Example 2.3. CaSnO<sub>0.08</sub>S<sub>2.92</sub> has an ML-estimated band gap of 1.30 eV.